Neural-network predictions for real and hypothetical materials (not calculations):

A native Hg interstitial (Hg_i) in HgZnSe2 (space group I-42d) (in the growth limit that most favours this defect) was studied in ML-r2SCAN+rVV10 with HSE06 band edges (remark: further charges may be stable), where its formation energy for EF in the middle of the band gap equals 1.26 eV. Interstitial H in BeGeN2 (space group P21/c) was studied in an ML model of the study of a defect (r2SCAN, against HSE06's band edges) (remark: further charges may be stable), where its energy of formation of the defect with the Fermi energy at the gap centre, in the growth limit that favours it equals 1.59 eV. Bi on Si's site in Bi2Si4O11 (space group C2/c) (in the growth that favours it most) was studied in ML-r2SCAN with HSE06 band edges (remark: further charges may be stable), where its formation energy for EF in the middle of the band gap equals 2.05 eV. Within ML-r2SCAN with HSE06 band edges, a vacancy on the Te sublattice (VTe) in Mg2ZnSe2Te (space group Cmc2_1) (in the growth limit that most favours this defect) (remark: further charges may be stable) is found to have a formation energy for EF in the middle of the band gap of 2.41 eV. S at the P position (SP) in PtP2 (space group Pa-3) (in the growth limit that most favours this defect) was studied in ML-r2SCAN with HSE06 band edges (remark: further charges may be stable), where its formation energy for EF in the middle of the band gap equals 0.53 eV. Within ML-r2SCAN with HSE06 band edges, C at the P position (CP) in Ga2AsP (space group R3m) (in the growth limit that most favours this defect) (remark: further charges may be stable) is found to have a formation energy for EF in the middle of the band gap of 1.16 eV. Ir at the Si position (IrSi) in SiC (space group P6_3mc) was studied in an ML model of the study of a defect (r2SCAN, against HSE06's band edges) (remark: further charges may be stable), where its energy of formation of the defect with the Fermi energy at the gap centre, in the growth limit that favours it equals 4.83 eV. Within ML-r2SCAN with HSE06 band edges, a native Ti interstitial (Ti_i) in Ti3ZrO8 (space group I-42m) (in the growth limit that most favours this defect) (remark: further charges may be stable) is found to have a formation energy for EF in the middle of the band gap of -2.08 eV.